Machine-learning estimates, not calculations

Calculations on the Ge_Zn-Sc_Zn pair in crystalline InGaZnO4, with Ga and Zn ordered in rows with ML-HSE06 yield a binding energy in the neutral charge state of -0.55 eV.

With ML-predicted HSE06, we obtain for a nearest-neighbor pair of substitutional tin on the carbon sublattice and indium substituting for silicon in 4H-SiC a Fermi-level-dependent binding energy at the valence band's top of 0.99 eV.